Wherever a method is named below, the value is a machine-learned estimate of what it would give, not a calculation or measurement. Some random noise has been added.

Result for the first-neighbour pair formed by substitutional Cr on the Ga site and interstitial Au in wurtzite GaN, ML-estimated HSE06 level, binding energy (energy released when two neutral defects form a neutral pair): 0.53 eV.
Next is the Nb_i defect directly beside a single Br atom replacing O in β-Ga2O3 (remark: all defects neutral), where ML-estimated HSE06 puts the pair binding energy at about -2.00 eV.
We consider Hf0.5Zr0.5O2 in hafnia's polar orthorhombic form, with Hf and Zr in alternate (001) planes in which the O monovacancy has captured the Co interstitial, for which the ML-estimated HSE06 neutral binding energy (referenced to the two isolated neutral defects, positive if pairing is favoured) is 1.66 eV.
[ML-estimated HSE06] The pair binding energy (energy of the isolated neutral defects minus that of the neutral pair) for a pair of adjacent defects in GaN comprising substitutional Re on the Ga site and a single As atom replacing Ga is 0.2 eV.
The ML-estimated HSE06 data give the binding energy (neutral pair relative to its separate neutral parts, positive if bound) for BAs (F-43m) containing C at a site normally held by As and C at a site normally held by As as nearest neighbours as 0.0 eV.
The binding energy that ML-estimated HSE06 assigns to the first-neighbour pair formed by the Fe_Mo substitutional defect and Mg at a site normally held by Mo in monolayer MoS2 (remark: all defects neutral) is 1.3 eV.
The ML-estimated HSE06 number for the pairing energy (isolated neutral defects minus neutral pair, positive if bound) of an extra Li atom between lattice sites adjacent to an extra W atom between lattice sites in GeO2 (P42/mnm) is about 0.11 eV.
We report the ML-estimated HSE06 pair stabilization energy (energy saved by combining two neutral defects into a neutral complex) for the nearest-neighbour configuration of La on the Ti sublattice and the Ca-on-Ti substitution in tetragonal SrTiO3 as about -0.94 eV.
With the ML-estimated HSE06 functional, the binding energy (separated minus paired, all defects neutral) for Si occupying one Zn site immediately neighbouring Li on the Ga sublattice in crystalline InGaZnO4, with Ga and Zn ordered in rows works out to about 4.5 eV.
The binding energy that ML-estimated HSE06 assigns to Fe at an interstitial site in the first coordination shell of interstitial Ti in polar orthorhombic HfO2 (remark: all defects neutral) is 0.72 eV.
The table lists the ML-estimated HSE06 neutral-state binding energy for the C_i defect as a nearest neighbour of Ta occupying one Zn site in ZnO (P63mc) as 2.9 eV.
ML-estimated HSE06 | Ga substituting for Ge and the O monovacancy side by side in quartz-type GeO2 (remark: all defects neutral) | defect-defect binding energy | 2.3 eV
For the defect-defect binding energy for the 1NN complex of La on the In sublattice with substitutional Sb on the As site in InGaAs2 (P-4m2) (remark: all defects neutral), the ML-estimated HSE06 value is about 0.6 eV.
Based on ML-estimated HSE06, the binding energy (drop in energy from two distant neutral defects to one neutral pair) for a pair of adjacent defects in MgO comprising one N atom in place of a host O atom and Sr at a site normally held by Mg is estimated at 0.36 eV.
